Machine-learning estimates, not calculations

At the ML-predicted r2SCAN+rVV10 level, SrPd5 (11-21) (P6/mmm) on a Zn (0001) (P63/mmc) substrate shows a work of separation of 2.87 J/m². At the ML-predicted r2SCAN+rVV10 level, Fddd TiGe2(001) on F-43m CuI(111)A (remark: this method failed a lab check: work of separation) shows a work of separation of 0.84 J/m². According to ML-predicted r2SCAN+rVV10, GdScO3 (110) (Pnma) on a PtF4 (010) (Fdd2) substrate has a work of separation of 2.77 J/m². At the ML-predicted r2SCAN+rVV10 level, Fm-3m Co2FeSi(110) on Pnma MoO3(100) (remark: this method failed a lab check: work of separation) shows a work of separation of 1.76 J/m². At the ML-predicted r2SCAN+rVV10 level, SrPd2 (110) (Fd-3m) on a BaTiO3 (110) (P4mm) substrate (remark: this method failed a lab check: work of separation) shows a work of separation of 1.35 J/m². According to ML-predicted r2SCAN+rVV10, Si3Ge (112) (P-4m2) [diamond structure (110)] on a SrNb2O6 (010) (P21/c) substrate has a work of separation of 1.34 J/m². At the ML-predicted r2SCAN+rVV10 level, LaRh (010) (Cmcm) on a Mg (0001) (P63/mmc) substrate shows a work of separation of 1.25 J/m². At the ML-predicted r2SCAN+rVV10 level, PtSn2 (110) (Fm-3m) on a TiO (001) (C2/m) substrate shows a work of separation of 1.83 J/m². At the ML-predicted r2SCAN+rVV10 level, NdB3O6 (10-1) (C2/c) on a SrHfO3 (101) (Pnma) substrate shows a work of separation of 1.52 J/m². According to ML-predicted r2SCAN+rVV10, Pm-3m LiTl(110) on F-43m SiC(110) (remark: this method failed a lab check: work of separation) has a work of separation of 1.74 J/m². At the ML-predicted r2SCAN+rVV10 level, C2/m TaSb2(10-1) on I4/mcm SrS2(100) (remark: this method failed a lab check: work of separation) shows a work of separation of 0.6 J/m². At the ML-predicted r2SCAN+rVV10 level, Ru (0001) on a Ta2C (0001) (anti-CdI2 structure) substrate (remark: this method has passed no lab check, and failed one on pairs that react) shows a work of separation of 6.14 J/m².